Estimates for ideal, clean interfaces

compound, method, remark, work of separation [J m⁻²]
tetragonal WSi2(001) on top of cubic V3Sn(100), estimated r2SCAN+rVV10, -, 3.88
C15 HfMo2(111) on top of rhombohedral Al4C3(0001), estimated r2SCAN+rVV10, this method failed a lab check: work of separation, 2.41
cubic YB6(110) on top of cubic ScPt(110), estimated r2SCAN+rVV10, -, 3.17
half-Heusler TmNiSb(100) on top of cubic KMgF3(100), estimated r2SCAN+rVV10, -, 0.72
orthorhombic SrSn(010) on top of monoclinic TaS3(10-1), estimated r2SCAN+rVV10, -, 0.92
cubic PdCu3(110) on top of B2 TiTc(100), estimated r2SCAN+rVV10, -, 3.82
monoclinic As2Se3(010) on top of rhombohedral CsGeI3(11-20), estimated r2SCAN+rVV10, -, 0.21
P4/mmm PdHg(101) on I-4 Ni3P(101), estimated r2SCAN+rVV10, -, 2.58
orthorhombic NiSi(111) on top of chalcopyrite AgInTe2(110), estimated r2SCAN+rVV10, this method failed a lab check: work of separation, 1.46
Pm-3m Ti3AlC(100) on Fm-3m Pt(111), estimated r2SCAN+rVV10, -, 5.14
B27-TiB(210) on top of tetragonal Ni3P(100), estimated r2SCAN+rVV10, -, 4.4
P-3m1 Ni2In3(01-11) on Cmmm Ta5B6(010), estimated r2SCAN+rVV10, -, 3.09
cubic ThN(100) on top of cubic CsF(100), estimated r2SCAN+rVV10, this method failed a lab check: work of separation, 0.68
D0a TaNi3(010) on top of α-Mg3Sb2(10-11), estimated r2SCAN+rVV10, this method failed a lab check: work of separation, 2.8
Pm-3m CuAu3(100) on Cmc21 MoP2(111), estimated r2SCAN+rVV10, -, 2.35
Pu2C3-type Y2C3(110) on top of hexagonal VB2(10-11), estimated r2SCAN+rVV10, -, 2.25
YF3(001) covered by K(110), estimated r2SCAN+rVV10, this method failed a lab check: a work of adhesion's change between two substrates, 0.55
rhombohedral PtTe(0001) on top of trigonal HfS2(0001), estimated r2SCAN+rVV10, this method failed a lab check: work of separation, 0.31
cubic TiRu(100) on top of fcc Co(111), estimated r2SCAN+rVV10, -, 4.63
trigonal HfS2(0001) on top of cubic Rb2TeCl6(111), estimated r2SCAN+rVV10, -, 0.23
Pm-3m RbAu(110) on Pm-3m SrTiO3(110), estimated r2SCAN+rVV10, -, 0.88
tetragonal Sn(101) on top of rhombohedral Bi(0001), estimated r2SCAN+rVV10, -, 0.56
cubic GaSb(100) on top of rock-salt NiO(100), estimated r2SCAN+rVV10, -, 0.99
tetragonal Hf5Te4(100) on top of cubic PdCu3(100), estimated r2SCAN+rVV10, -, 1.66